Machine-learning estimates, not calculations

estimated HSE06 hybrid DFT run on HfZrO4 (hafnium zirconate) in Pc, complex formed by a Be substitutional on Zr and a Hf-on-Zr antisite, alloy with ordered site occupancy finished: E_bind for Fermi level at the host's own trapped hole's level (> 0 is attractive) = 0.3 eV
ML-predicted r2SCAN meta-GGA run on monoclinic hafnium dioxide, diffusion of Hf-site Re via Hf vacancies, triply negative finished: migration barrier = 3.56 eV
surrogate HSE06 hybrid DFT run on cuprite dicopper oxide, interstitial N diffusion, net charge 0 finished: migration barrier = 1.07 eV
surrogate HSE06 hybrid DFT run on α-aluminium oxide in R-3c, complex formed by a Ge substitutional on Al and C at an interstitial site finished: E_bind for (Ge(Al)-C(i))[+3] formed from Ge(Al)[+1] + C(i)[+2] (> 0 is attractive) = -0.61 eV
ML-predicted HSE06 hybrid DFT run on zircon-type hafnium orthosilicate, complex formed by an As substitutional on Hf and a F substitutional on O finished: E_bind for (As(Hf)-F(O))[-2] formed from As(Hf)[-1] + F(O)[-1] (> 0 is attractive) = 1.51 eV
ML-estimated HSE06 hybrid DFT run on m-zirconium oxide, complex formed by a Zn substitutional on Zr and Li at an interstitial site (remark: shallow levels aren't counted) finished: charge-state transition level (+1/0) under the CBM = 4.24 eV
estimated HSE06 hybrid DFT run on ZnTe (zinc telluride) in F-43m, complex formed by a S substitutional on Te and a Sb substitutional on Zn finished: E_bind for (S(Te)-Sb(Zn))[0] formed from S(Te)[0] + Sb(Zn)[0] (> 0 is attractive) = 0.42 eV
ML-predicted HSE06 hybrid DFT run on InGaZnO4 (indium gallium zinc oxide) in P2/m, complex formed by Be at an interstitial site and interstitial O, alloy with ordered site occupancy finished: E_bind for (Be(i)-O(i))[0] formed from Be(i)[+2] + O(i)[-2] (> 0 is attractive) = 2.67 eV
ML-estimated HSE06 hybrid DFT run on zircon (ZrSiO4), complex formed by a La substitutional on Si and a Sb substitutional on Zr finished: E_bind for neutral pair from neutral constituents (> 0 is attractive) = 4 eV
ML-HSE06 hybrid DFT run on rutile germanium oxide in P4_2/mnm, complex formed by a Se substitutional on O and K at an interstitial site finished: E_bind for (Se(O)-K(i))[+2] formed from Se(O)[+1] + K(i)[+1] (> 0 is attractive) = -0.16 eV
ML-estimated HSE06 hybrid DFT run on β-carborundum, complex formed by a Mg substitutional on Si and H at an interstitial site (remark: shallow levels aren't counted) finished: charge-state transition level (+1/0) referenced to the VBM = 0.15 eV
ML-predicted HSE06 hybrid DFT run on molybdenite (molybdenum(IV) sulfide) in P6_3/mmc, complex formed by a Sn substitutional on Mo and Co at an interstitial site finished: E_bind for neutral pair from neutral constituents (> 0 is attractive) = 1.57 eV
surrogate HSE06 hybrid DFT run on zinc-blende SiGe in F-43m, Ga on Si's site next to interstitial N, an ordered alloy finished: E_bind for (Ga(Si)-N(i))[0] formed from Ga(Si)[-1] + N(i)[+1] (> 0 is attractive) = 0.55 eV
surrogate HSE06 hybrid DFT run on h-boron nitride in P6_3/mmc, complex formed by a N-on-B antisite and a Zr substitutional on B finished: E_bind for (N(B)-Zr(B))[0] formed from N(B)[0] + Zr(B)[0] (> 0 is attractive) = 1.82 eV
ML-estimated HSE06 hybrid DFT run on wurtzite ZnO in P63mc, Hf on Zn's site next to interstitial H (remark: shallow levels aren't counted) finished: charge-state transition level (+3/+1) under the CBM = 0.25 eV
ML-HSE06 hybrid DFT run on 2H-tungsten(IV) selenide in P6_3/mmc, complex formed by a La substitutional on W and Cu at an interstitial site (remark: shallow levels aren't counted) finished: charge-state transition level (0/-1) referenced to the VBM = 0.65 eV
ML-predicted HSE06 hybrid DFT run on monoclinic gallia, complex formed by an As substitutional on Ga and a Fe substitutional on Ga (remark: shallow levels aren't counted) finished: charge-state transition level (0/-1) referenced to the VBM = 3.74 eV
surrogate HSE06 hybrid DFT run on cubic cerium(IV) oxide, complex formed by a Ca substitutional on Ce and N at an interstitial site finished: E_bind for EF at midgap (> 0 is attractive) = 1.34 eV
ML-predicted HSE06 hybrid DFT run on diamond (carbon), complex formed by substitutional Ga and Cu at an interstitial site finished: E_bind for EF at the VBM (> 0 is attractive) = 1.03 eV
estimated HSE06 hybrid DFT run on quartz (silicon dioxide) in P3_221, complex formed by a Li substitutional on Si and a P substitutional on Si finished: E_bind for neutral pair from neutral constituents (> 0 is attractive) = 6.31 eV
ML-HSE06 hybrid DFT run on wurtzite AlN in P63mc, Si on Al's site next to interstitial Fe finished: E_bind for (Si(Al)-Fe(i))[+1] formed from Si(Al)[+1] + Fe(i)[0] (> 0 is attractive) = 0.16 eV
ML-HSE06 hybrid DFT run on zinc-blende aluminium arsenide in F-43m, complex formed by a Ga substitutional on Al and a Ga substitutional on Al finished: E_bind for (Ga(Al)-Ga(Al))[0] formed from Ga(Al)[0] + Ga(Al)[0] (> 0 is attractive) = 0.01 eV
surrogate HSE06 hybrid DFT run on rhombohedral LaAlO3 in R-3c, Be on La's site next to P on La's site (remark: shallow levels aren't counted) finished: charge-state transition level (-4/-5) referenced to the VBM = 5.26 eV
ML-HSE06 hybrid DFT run on wurtzite GaN in P63mc, Si on Ga's site next to Y on Ga's site finished: E_bind for EF at midgap (> 0 is attractive) = 0.14 eV